These calculated values have been blurred a little, so none is exact.

Checked the approximate r2SCAN+rVV10 with HSE06 band edges hole barrier from the bottom layer into the top layer for the 2D heterostructure hafnium trisulfide/indium monoselenide (remark: this method failed a lab check: barrier for holes) and got -0.3 eV.
Here the charge-state transition level (1-/2-) referenced to the VBM for a vacancy–W defect pair (VMo–WMo) in molybdenite (MoS<sub>2</sub>) (P6<sub>3</sub>/mmc) is given by approximate DFT (r2SCAN) as 0.3 eV.
The entry for Al on Zr's site next to C on O's site in monoclinic ZrO2 (P21/c) records the approximate PBE0 charge-state transition level (3+/2+) referenced to the VBM as 3.40 eV.
Density functional theory with approximate dielectric-dependent hybrid + spin-orbit coupling puts the electron barrier from the first layer into the second layer for the LaGa<sub>0.75</sub>Lu<sub>0.25</sub>O<sub>3</sub>–SrZr<sub>0.5</sub>Ti<sub>0.5</sub>O<sub>3</sub> heterointerface, coherently strained to (001)-oriented SrTiO<sub>3</sub> (remark: this method failed a lab check: barrier for electrons) at -1.91 eV.
For the interfacial interstitial energy relative to the main interface site of interstitial H at the In<sub>0.5</sub>Al<sub>0.5</sub>As/In<sub>0.5</sub>Ga<sub>0.5</sub>As(001) interface (1.44×10¹⁴ cm⁻²), approximate DFT (r2SCAN) yields -0.02 eV.
We consider a (11-21) grain boundary in Ru with interstitial S at site 1, for which the approximate r2SCAN (VASP, on a learned potential's structure, grain ang: 14, mesh ang: 32, relaxed ang: 10) segregation energy normalised per defect is -0.86 eV.
The pair binding energy (neutral defects, energy released on pairing) that approximate hybrid DFT (HSE06) assigns to an O–N defect pair (OP–NP) in ZB InP is about 0.65 eV.
With exchange and correlation described by approximate DFT (r2SCAN), the migration barrier ΔE<sub>m</sub> in all three dimensions (upper limit) for Ru hopping between interstitial positions in zircon-type HfSiO<sub>4</sub> (q = +2) (remark: At the highest saddle the closed shell isn't the lowest electronic state; If the spin changes on the way, to 2 unpaired electrons, the barrier in r2SCAN could be as low as 1.84 eV; If the spin changes on the way, to 2 unpaired electrons, the barrier in HSE06 could be as low as 1.96 eV) is 4.3 eV.
